ML-r²SCAN gives the (10-13) Ba2Cl7PSr3 surface in P63/mmc an ionization energy of 3.79 eV.
ML-r²SCAN predicts that Ba5(AsO4)3S in P21/m has an electronic permittivity of 3.32.
ML-HSE06 gives the (11-20) surface of In3Ga5HgAs2Se8 in P3m1 (from the bulk band edges) an ionization energy of 5.35 eV.
ML-r2SCAN+rVV10 gives C38H28S2O8 in P-1 a hole mass of 9.6 m_e.